# Neural-network predictions for known or invented materials (not simulated directly)

Calculations on a-Hf0.63Bi0.37O0.87N0.63 with ML-r2SCAN+rVV10 (remark: a learned potential made the glass) yield a Young modulus of 108 GPa.
With ML-PBEsol, we obtain for trigonal Ta4Ti9NaNS25 [P3] a shear modulus G of 18 GPa.
Calculations on orthorhombic Fe3Al2Si4(001) covered by trigonal SnSe2(0001) with ML-r2SCAN+rVV10 (remark: this method failed a lab check) yield a work of interfacial separation of 2.2 J/m^2.
Calculations on Y3InO6(110) [Cmc21] with a SiC(110) [F-43m] overlayer with ML-r2SCAN+rVV10 with HSE06 band edges yield a valence band lineup (SiC measured from Y3InO6) of 1.9 eV.
With ML-r2SCAN with HSE06 band edges, we obtain for the Mo_{Y} defect in rhombohedral yttrium cyanamide [R-3c] (remark: further charges may be stable) a transition level ε(−1/0) measured from the VBM of 3.8 eV.
Calculations on In0.3125Ga0.6875As0.8125Sb0.1875/InP0.3125Sb0.6875 on InP(001) with ML-HSE06 + spin-orbit coupling (remark: this method failed a lab check) yield a conduction band lineup (InP0.3125Sb0.6875 measured from In0.3125Ga0.6875As0.8125Sb0.1875) of 0.2 eV.
With an ML model of a learned potential, we obtain for a-Sb51Ge49 a mass density ρ_m of 5.4 g/cm³.
With ML-r2SCAN, we obtain for orthorhombic Zn15GeIr7Ru [Immm] a predicted energy gap of 0.0 eV.